Crystal & Space group & Case & Functional & Remark & Result \\
\hline
hexagonal Ti$_{4}$Sc$_{2}$Ca$_{6}$O$_{17}$ & P6$_{3}$/mmc, No. 194 & - & ML-DFT (r2SCAN) & - & estimated band gap 2.75 eV \\
DyAgTe2 & R-3m & - & ML-DD-r²SCANH & 4f levels left out & estimated band gap 1.53 eV \\
junction between La$_{0.5}$Y$_{0.5}$Al$_{0.75}$Sc$_{0.25}$O$_{3}$ and PbTiO$_{3}$, coherently strained to (001)-oriented GdScO$_{3}$ & - & - & an ML model of a dielectric-dependent hybrid+SOC & this method failed a lab check & electron barrier from the first layer into the second layer -3.09 eV \\
Rb$_{2}$O(100) (Fm$\bar{3}$m) covered by Ba$_{2}$ZnSb$_{2}$(011) (Ibam) & - & - & ML-r²SCAN+rVV10 with HSE06 band edges & - & hole barrier from the film into the substrate 0.85 eV \\
tetragonal PdZr$_{2}$As$_{2}$ & P4/nmm, No. 129 & - & ML-DFT (r2SCAN) & - & room-temperature resistivity 54 μΩ·cm \\
Ca3B2N4 & C2/m & - & ML-DFT (r2SCAN) & - & estimated band gap 2.56 eV \\
cubic SnPdHf & F$\bar{4}$3m, No. 216 & - & ML-DFT (r2SCAN) & - & K$_{0}$ 136 GPa \\
cubic TbAs & Fm$\bar{3}$m, No. 225 & (110) face & ML-r²SCAN+rVV10 & - & E$_{surf}$ 1.46 J m⁻² \\
tetragonal Sr$_{2}$BN$_{2}$H & P4/nmm, No. 129 & - & ML-DFT (r2SCAN) & - & ion-clamped dielectric constant (r²SCAN) 4.01 \\
monoclinic Bi$_{5}$Ni$_{6}$Ga$_{4}$ZnAl$_{2}$ & P2/m, No. 10 & - & ML-DFT (r2SCAN) & - & elastic shear modulus 29.1 GPa \\
tetragonal CuY$_{8}$Ge$_{3}$Te$_{4}$ & P4/nmm, No. 129 & - & ML-r²SCAN+rVV10 & - & estimated band gap 0.00 eV \\
amorphous Si16S84 & - & - & ML-r²SCAN+D3 & a learned potential made the glass & formation energy per atom (ΔE$_{f}$) -0.26 eV/atom \\